Estimates, from a fitted model

Each compound, then its ML-estimated bulk modulus [GPa]
BRhAs, 180
Sr0.92Eu0.08, 12
Mn0.11TePb0.89, 40
Zn2Mo3N, 230
HfFe4Sb12, 100
CaCuO6Ti2, 160
CdGd2Te4 (Pnma, #62), 42
Fe4Ho4InIr2, 110